Task: estimate the ML-r²SCAN+rVV10 result for non-crystalline Ge31Te47Se22 (remark: a learned potential made the glass).
Answer: Young's modulus 20 GPa